Machine-learning estimates, not calculations

Within ML-r2SCAN+rVV10, HfSe3(001) [P21/m] on a NaMgF3(001) [Pnma] substrate is found to have a work of separation of 0.24 J/m².
Ti(0001) on a Ta-terminated TaN(10−12) (tungsten carbide structure) substrate was studied in ML-r2SCAN+rVV10 (remark: this method has passed no lab check, and failed one on pairs that react), where its work of separation equals 4.23 J/m².
Within ML-r2SCAN+rVV10, Hf(0001) on an AlN(11−20) (wurtzite type) substrate (remark: this method failed its lab check) is found to have a work of separation of 2.72 J/m².
Within ML-r2SCAN+rVV10, K2HgO2(001) [I4/mmm] on an YCrO3(001) [Pnma] substrate is found to have a work of separation of 0.48 J/m².
UO3(100) [Pm-3m] on a Cu2ZnSnSe4(100) [I-4] substrate was studied in ML-r2SCAN+rVV10, where its work of separation equals 0.7 J/m².
Within ML-r2SCAN+rVV10, TiTe2(0001) [P-3m1] on a TeO2(110) [P41212] substrate (remark: this method failed a lab check: work of separation) is found to have a work of separation of 0.21 J/m².
Within ML-r2SCAN+rVV10, NdCd(111) [Pm-3m] on a Cs2O(0001) [R-3m] substrate (remark: this method failed a lab check: work of separation) is found to have a work of separation of 0.63 J/m².
Within ML-r2SCAN+rVV10, TaN(11-20) [P-62m] on a Mg3Sb2(10-11) [P-3m1] substrate (remark: this method failed a lab check: work of separation) is found to have a work of separation of 1.11 J/m².
BaZnO2(10-12) [P3121] on a Ga2O3(100) [C2/m] substrate was studied in ML-r2SCAN+rVV10, where its work of separation equals 1.13 J/m².
Within ML-r2SCAN+rVV10, TiAl(101) [P4/mmm] on an AcH2(110) [Fm-3m] substrate is found to have a work of separation of 1.46 J/m².
R3m Sb2TeSe2(0001) on R-3m NaScO2(0001) was studied in ML-r2SCAN+rVV10, where its work of separation equals 0.38 J/m².
Sr(0001) [P63/mmc] on a Ga2O3(01-12) [R-3c] substrate was studied in ML-r2SCAN+rVV10 (remark: this method failed a lab check: work of separation), where its work of separation equals 2.32 J/m².